Machine-learning estimates for real and hypothetical materials (not simulated directly):

At the ML-r2SCAN level, YCo4In6 (space group I-42m) shows an ε″ (interband, 0.5 eV) of 36.6.
According to ML-r2SCAN, BaCuGe3 (space group I4mm) has an ε″ (interband, 0.5 eV) of 46.
At the ML-r2SCAN+rVV10 level, AlInSb (space group C2/m) shows an ε″ (interband, 0.5 eV) of 30.3.
According to ML-r2SCAN, In5Sn6 (space group C2/m) has an ε″ (interband, 0.5 eV) of 193.
At the ML-r2SCAN level, Hf3Ta4Mn10Ni6 (space group Cm) shows an ε″ (interband, 0.5 eV) of 81.
At the ML-r2SCAN level, Nb3Al6Sn6Au5 (space group P-3m1) shows an ε″ (interband, 0.5 eV) of 51.
According to ML-r2SCAN, PdHf2Rh (space group R-3m) has an ε″ (interband, 0.5 eV) of 71.
At the ML-r2SCAN level, YAuCu2 (space group Cmcm) shows an ε″ (interband, 0.5 eV) of 76.
At the ML-r2SCAN level, ScZnInSn (space group Pmmm) shows an ε″ (interband, 0.5 eV) of 43.5.
According to ML-r2SCAN, ThPdSi3 (space group I4mm) has an ε″ (interband, 0.5 eV) of 51.
At the ML-r2SCAN+rVV10 level, Ba5AuV2O (space group P4/mmm) shows an ε″ (interband, 0.5 eV) of 27.3.
According to ML-r2SCAN, Sc2NiPdAl4 (space group Amm2) has an ε″ (interband, 0.5 eV) of 39.2.
According to ML-r2SCAN, Pd3InO6 (space group Cmmm) has an ε″ (interband, 0.5 eV) of 4.6.
At the ML-r2SCAN+rVV10 level, Ni3MgBi8 (space group R-3) shows an ε″ (interband, 0.5 eV) of 101.
At the ML-r2SCAN level, Sr2NiTe3 (space group Fmmm) shows an ε″ (interband, 0.5 eV) of 3.78.
According to ML-r2SCAN, ordered Al0.5In1.5As (space group P2_1) has an ε″ (interband, 0.5 eV) of 17.2.